At the ML-BEEF-vdW, on RPBE's structures level, tetragonal Be<sub>2</sub>Mg<sub>3</sub>(001) [I4/mmm, tetragonal] shows a H adsorption energy (BEEF-vdW) of -0.05 eV.

According to ML-RPBE, hexagonal La<sub>5</sub>Lu<sub>12</sub>Pt<sub>19</sub>(10-10) [P-62m, hexagonal] has a H adsorption energy (RPBE) of -0.56 eV.